Crystal, Symmetry, Case, Theory, Remark, Result
junction between Al0.5625Ga0.4375As0.625Sb0.375 and GaAs grown on InP(001), -, -, ML-HSE06 with spin–orbit coupling, this method failed a lab check, electron barrier from the first layer into the second -0.7 eV
Ru2Se3S, P21, -, ML-DFT (r2SCAN), -, shear modulus 108 GPa
Ag2PdCr3Se8, R-3m, -, ML-DFT (r2SCAN), -, plasma frequency 1.8 eV
melt-quenched amorphous hafnium yttrium silicon oxynitride (Hf0.75Y0.13Si0.12O1.407N0.352), -, -, ML-r2SCAN with HSE06's shift, a learned potential made the glass; this method failed a lab check, estimated Tauc gap 4.1 eV
Sr2CaCu2O4Br2, I4/mmm, -, ML-r2SCAN+U, -, formation energy -2.2 eV/atom
GaAs0.6875P0.3125/Zn0.625Cd0.375Se on GaAs0.125P0.875(001), -, -, ML-HSE06 with spin–orbit coupling, this method failed a lab check, hole barrier from the first layer into the second 0.6 eV
melt-quenched amorphous Al0.95Si0.05O1.52, -, -, ML-r2SCAN+rVV10, a learned potential made the glass, Young's modulus 159 GPa
monolayer HfS2 on a RuAl (110) electrode, -, -, ML-r2SCAN+rVV10 with HSE06 band edges, this method failed a lab check, electron barrier 0.5 eV
monoclinic K2Ag2GeS4, P2/c, -, ML-DFT (r2SCAN), without LO-TO splitting, highest zone-center phonon 401 cm-1
monoclinic Tl4AsO4, Cm, "interstitial O diffusion, ion charge: 3, path: the easiest", ML-r2SCAN on a learned potential's paths, -, migration barrier 0.7 eV
Rh on ZnO(000-1), -, -, ML-r2SCAN with HSE06 band edges, this method failed a lab check, electron barrier 0.2 eV
a-SiO2/a-HfO2 (oxide layer: 75% Ca + 25% P), -, -, ML-DFT (r2SCAN), a learned potential made the glass; this method failed a lab check; the HfO2 is largely crystalline, threshold shift -0.71 V
junction between Si0.5Ge0.4375Sn0.0625 and AlP grown on Ge(110), -, -, ML-HSE06 with spin–orbit coupling, this method failed a lab check, electron barrier from the first layer into the second -0.1 eV
hexagonal TcSi2, P6222, -, ML-DFT (r2SCAN), -, mean linear thermal expansion at 300 K 7 ppm/K
tetragonal ordered Cs0.5K0.5NaSe, P4mm, -, ML-r2SCAN+rVV10, -, hole mass 1.8 m_e
orthorhombic ScIr5, Cmmm, -, ML-DFT (r2SCAN), -, resistivity at 300 K 26 μΩ cm
GaScO3, R3c, (01-12) surface, ML-r2SCAN+U, -, surface energy 1.5 J/m2
GdFeO3-type SrRuO3 (100)/trigonal Ge2Sb2Te5 (0001) stack, -, -, ML-r2SCAN+rVV10 with HSE06 band edges, this method failed a lab check, electron barrier 0.0 eV
monoclinic Ca5Cr5O14, C2/m, -, ML-r2SCAN+U, -, hole mass 6 m_e
cubic TiN (100) covered by tetragonal Pb2ZrTiO6 (110) [perovskite (100)], -, -, ML-r2SCAN+rVV10, this method failed a lab check, work of separation 2.5 J/m²
cubic Ni2HfSn, Fm-3m, "Hf/Sn site exchange, charge: 0", ML-DFT (r2SCAN), -, energy to exchange two nearby atoms 2.3 eV
RbCuP2Se4, I-4, -, ML-hybrid DFT (HSE06), -, estimated band gap 2.2 eV
triclinic Hf13Cu2O25, P-1, -, ML-r2SCAN+U, -, bulk modulus 180 GPa
melt-quenched amorphous La0.46Ta0.44Si0.1O1.99, -, -, ML-hybrid DFT (HSE06), a learned potential made the glass, estimated gap with tail states 5.1 eV
"Sc2Pt on Si(111), with segregated Se", -, -, ML-r2SCAN with HSE06 band edges, this method failed a lab check, electron barrier 0.3 eV
rhombohedral Cu3TeS3I(10-17) surface, R3m, -, ML-DFT (r2SCAN), -, surface energy 0.2 J/m2
amorphous S71La25Ba4 oxide, -, -, ML-r2SCAN with HSE06's shift, a learned potential made the glass; this method failed a lab check, estimated Tauc gap 6.3 eV
monoclinic NaCa3Si2N5, C2/c, -, ML-DD-RSH-CAM with spin-orbit coupling, -, estimated band gap 4.5 eV
hexagonal yttrium dialuminide, P6/mmm, -, ML-DFT (r2SCAN), -, resistivity at 300 K 20 μΩ cm
monolayer ZrNCl on a VN (100) electrode, -, -, ML-r2SCAN+rVV10 with HSE06 band edges, this method failed a lab check, electron barrier 0.1 eV
In2Sn3Si2, P1, (011) surface, ML-DFT (r2SCAN), -, work function 4.3 eV
trigonal Gd3MoO7, P3m1, N on the O site, ML-hybrid DFT (HSE06), further charges may be stable, transition level above valence band (0/-1) 0.9 eV